Estimates for ideal, clean interfaces

crystal  method  remark  ideal work of separation [J m⁻²]
SnO2 (101) on WS2 (0001)  ML-estimated r²SCAN+rVV10  -  0.42
Nb2AlC (0001) on V2Se9 (110)  ML-estimated r²SCAN+rVV10  this method failed a lab check: work of separation  3.16
ThSe2 (101) on Sr2GeSe4 (100)  ML-estimated r²SCAN+rVV10  -  0.45
PrCd (110) on K2Se (110)  ML-estimated r²SCAN+rVV10  this method failed a lab check: work of separation  0.79
Nb5Ge3 (101) on BaAg5 (0001)  ML-estimated r²SCAN+rVV10  -  2.19
Ba2CaWO6 (001) on Sr2ZnN2 (001)  ML-estimated r²SCAN+rVV10  -  1.1
P4/nmm LaOF(100) on P63mc CdBr2(0001)  ML-estimated r²SCAN+rVV10  -  0.32
SnF4 (001) on Ag2SiS3 (001)  ML-estimated r²SCAN+rVV10  -  0.2
Ti5Al2C3 (0001) on Zn (0001)  ML-estimated r²SCAN+rVV10  -  3.15
HoTl (111) on AuZn (100)  ML-estimated r²SCAN+rVV10  -  2.56
ScGe (010) on SrTa2O6 (101)  ML-estimated r²SCAN+rVV10  this method failed a lab check: work of separation  0.92
I4/mcm W5Si3(100) on Cmcm MgTi2O5(001)  ML-estimated r²SCAN+rVV10  this method failed a lab check: work of separation  1.47